However they are worded, all statements below give machine-learned estimates of the named method's results, not calculations or measurements. Some random noise has been added.

The entry for the La5Si3/Si(001) heterointerface hosting Na at an interstitial site (remark: an idealized interface) records the ML-predicted r2SCAN meta-GGA segregation energy as -0.9 eV.
Method: ML-predicted HSE06 hybrid DFT; property: binding energy (neutral pair from neutral constituents, energy released on pairing); structure: Ti at an interstitial site adjacent to Ni at an interstitial site in diamond-cubic Ge; value: 1.3 eV.
As for the W_{i}–Zr_{i} complex in cubic BAs (F-43m, cubic), the binding energy (positive if they attract) (between neutral defects) with ML-predicted HSE06 hybrid DFT comes out at 1.7 eV.
If you need the total complex binding energy (summed formation energies of the neutral constituents minus that of the neutral cluster) for a complex of one vacancy and two Ge and two Al on adjoining lattice sites in Si, ML-predicted HSE06 hybrid DFT gives 3.57 eV.
The ML-predicted r2SCAN meta-GGA value of the impurity-modified work of separation for Al-terminated γ-LiAlO2-type LiAlO2(101) covered first with N at 0.85 monolayer coverage and then with Pd(111) (remark: not checked against measurements) is 0.1 J m⁻².
Q: What is the ML-predicted r2SCAN meta-GGA segregation energy (energy change on moving the dopant from inside the semiconductor to its most stable interface site) for C substituting for Si at the Sc/SiGe(001) interface (remark: an idealized interface)? A: -1.1 eV.
Evaluating the impurity-modified work of separation for the Ag(111)-on-Ta-terminated aluminium diboride-type TaB2(0001) interface carrying F at an areal density of 5.2 nm^-2 (remark: this method has passed no lab check, and failed one on pairs that react) with ML-predicted r2SCAN+rVV10 gives about 2.0 J m⁻².
Using ML-predicted r2SCAN meta-GGA, we find that the work of separation for an interface holding 1.2e15 atoms/cm² of Mg between Rh(111) and rock salt-type VN(001) (remark: not checked against measurements) is 1.50 J m⁻².
ML-predicted HSE06 hybrid DFT E_b (neutral defects, energy cost of separating the pair) for a Ca–Sc defect pair (Ca_Mo–Sc_i) in molybdenite (molybdenum disulphide) (P63/mmc): 2.2 eV.
The value we adopt for the ML-predicted HSE06 hybrid DFT binding energy (positive if they attract) (between neutral defects) of Cl_As–Zn_i in cubic GaAs is about 0.9 eV.
For a system consisting of a single Nb interstitial sitting between the RhSb (relaxed from COD 9009911) film and the Si(001) surface (remark: an idealized interface), the ML-predicted r2SCAN meta-GGA minimum segregation energy (interface minus semiconductor interior, at the most favourable site) is about -2.4 eV.
For the film-substrate work of separation (including relaxation, with the impurity remaining on the surface where it is more stable) of an interface holding 4.2 atoms of Zr per square nanometre between W(110) and TaN-terminated ε-Fe2N-type Ta2N(10-11) (remark: not checked against measurements), ML-predicted r2SCAN meta-GGA yields 3.0 J m⁻².
Entry for a film of Cu(001) on ζ-Fe2N-type Mo2C(111) with 6.1 atoms of F per square nanometre at the interface (remark: this method has passed no lab check, and failed one on pairs that react): ML-predicted r2SCAN+rVV10 relaxed separation work (lower of the values for leaving the impurity on the film or on the substrate) = 1.1 J m⁻².
With the ML-predicted HSE06 hybrid DFT functional, the binding energy of the added interstitial for a vacant site bordered by two Be in substitutional positions in Si (silicon) with interstitial W attached (remark: all defects neutral) works out to 2.3 eV.
Estimated interfacial work of separation (both surfaces relaxed, impurity retained by the one that binds it more strongly) for the CuAu(101)-on-TaN(110) (rock salt type) interface carrying F at 8.6 atoms per nm² (remark: this method has passed no lab check, and failed one on pairs that react) (ML-predicted r2SCAN+rVV10): 0.5 J m⁻².
Note on a single PSe3V defect in diamond-cubic germanium (Fd3̄m): full dissociation energy (cost of separating the cluster into a vacancy and individual dopants, all neutral) with ML-predicted HSE06 hybrid DFT is 8.1 eV.
The table lists the ML-predicted r2SCAN+rVV10 relaxed work of separation for an interface holding 10.1 atoms/nm² of Al between Na(110) and ZrO2(111) (baddeleyite type) (remark: this method failed a lab check: a work of adhesion's change between two substrates) as 0.90 J m⁻².
